A fitted model's guesses for possibly hypothetical materials (not first-principles results)

Formula	Symmetry	Case	Functional	Remark	Result
InSb/In0.5625Ga0.4375As0.875P0.125 on InP(001)	-	-	ML-HSE06+SOC	this method failed a lab check	conduction band step from the first layer to the second layer -0.3 eV
V2Ru3Pt3	I4/mcm	-	ML-r2SCAN meta-GGA	-	elastic shear modulus 154 GPa
titanium orthosilicate	F-43m	Mg atom occupying a Ti lattice site	ML-HSE06 hybrid DFT	further charges may be stable	(0/-) acceptor level above the valence band 1.6 eV
TiAl3 (001) [I4/mmm]/MoO2 (10-1) [P2_1/c] interface	-	-	ML-r2SCAN+rVV10	this method failed a lab check	work of separation W_sep 3.2 J m⁻²
Sn4In2RhRuO12	R3	-	ML-r2SCAN meta-GGA	-	formation energy per atom -1.5 eV atom⁻¹
BiCuS2 (001) [Pnma] deposited on Cu3TaSe4 (100) [P-43m]	-	-	ML-r2SCAN+rVV10 with HSE06 band edges	-	valence band step from the substrate to the film -0.3 eV
calcium aluminum boride CaAlB14	P4/mbm	(112)-oriented surface	ML-r2SCAN meta-GGA	-	electron work function 4.3 eV
HfCo on amorphous HfO2	-	-	ML-r2SCAN meta-GGA	a learned potential made the glass; this method failed a lab check	WF_eff 3.6 eV
amorphous SiO2/HfO2 gate stack with 75% Ta–25% Ca oxide dipole layer	-	-	ML-r2SCAN meta-GGA	a learned potential made the glass; this method failed a lab check; the HfO2 is largely crystalline	Vth shift -0.32 V
barium bismuth oxide Ba2Bi2O5	P2_1/c	temp. 300 K	ML-r2SCAN meta-GGA	-	monoisotopic lattice thermal conductivity 1.2 W/(m K)
yttrium bismuth oxide YBiO3	Pnma	-	ML-HSE06 hybrid DFT	-	high-frequency dielectric constant ε∞ 4.9
copper cobalt fluoride CuCoF5	Immm	-	ML-r2SCAN+U	-	effective mass of a hole (m*h) 4 mₑ
ScNi2Ga deposited on InGaP2 (001)	-	-	ML-r2SCAN with HSE06 band edges	this method failed a lab check	electron barrier height 0.5 eV
ytterbium silicide Yb8Si11	Imm2	-	ML-r2SCAN meta-GGA	-	ωp 1.8 eV
pyrochlore Ca2Ru2O7	-	-	ML-r2SCAN meta-GGA	without LO-TO splitting	top zone-centre optical mode 744 cm-1
Dy2Cd4Ni3Sn12N3	I-4m2	-	ML-r2SCAN meta-GGA	4f levels left out	estimated band gap 0.0 eV